Estimated by a model fitted to DFT

ML-HSE06 predicts that N on O's site next to interstitial Be in beta-Ga2O3 (remark: shallow levels aren't counted) has a transition level below conduction band (+3/+1) of 3.24 eV.

surrogate r2SCAN gives the +1 state of the Pd interstitial in GeO2 in P42/mnm (rutile) a migration barrier of 0.42 eV.

ML-estimated HSE06 gives Zr at a site normally held by Si directly beside one Ni atom in an interstitial position in HfSiO4 in I41/amd (remark: shallow levels aren't counted) a -2/-3 ionization level above the VBM of 7.24 eV.

ML-estimated HSE06 predicts that N on O's site next to interstitial Fe in α-Al2O3 (remark: shallow levels aren't counted) has a transition level for +2/+1 relative to the VBM of 2.3 eV.

ML-predicted HSE06 gives Nb substituting for Ga paired with Ta at a site normally held by Ga at nearest-neighbour distance in wurtzite GaN a binding energy of the pair in charge state +3 of -0.68 eV.

estimated HSE06 gives a complex of a Cl_C substitution and gallium at a carbon site in 4H-SiC a binding energy (positive if they attract) (Fermi level at the valence band's top) of -0.34 eV.

estimated r2SCAN gives S on O moving with a neighbouring V_O [+2] in Y2O3 in Ia-3 (bixbyite) a diffusion barrier of 1.88 eV.

ML-estimated HSE06 predicts that Sb substituting for Si immediately neighbouring a single Cu atom replacing Ge in SiGe, ordered as zinc blende (the real alloy is random) (remark: shallow levels aren't counted) has a E(-1/-2) − E_VBM of 0.72 eV.

surrogate HSE06 predicts that Ta on Ga's site next to a vacancy of Ga in zinc-blende GaAs (remark: shallow levels aren't counted) has a ε(-1/-2) − E_V of 1.17 eV.

estimated HSE06 predicts that Ga on Zr's site next to Ta on Hf's site in HfZrO4 in Pc (an ordered alloy) (remark: shallow levels aren't counted) has a (-1/-2) level measured from the valence band maximum of 5.14 eV.

ML-predicted HSE06 predicts that W at a site normally held by Zr and Si on the Zr sublattice side by side in monoclinic ZrO2 has a neutral binding energy of 0.13 eV.

estimated HSE06 gives the N_Si-Mn_i complex in silicon a binding energy evaluated at mid-gap of 1.9 eV.

surrogate HSE06 gives La on Hf's site next to Te on O's site in monoclinic HfO2 in P21/c (remark: shallow levels aren't counted) a transition level above valence band (+5/+3) of 1.06 eV.

ML-estimated HSE06 gives Ca at a site normally held by In immediately neighbouring a single N atom replacing O in bixbyite In2O3 a binding energy (attraction positive) for Ca_In(-1) + N_O(+2) → Ca_In–N_O(+1) of 1.37 eV.

ML-estimated HSE06 predicts that a Cu_i interstitial paired with interstitial fluorine in alpha-quartz SiO2 (remark: shallow levels aren't counted) has a +1/0 thermodynamic level (from VBM) of 2.53 eV.

estimated r2SCAN predicts that interstitially diffusing Mo in the 0 charge state in AlAs (zinc-blende) has an activation energy for migration of 1.47 eV.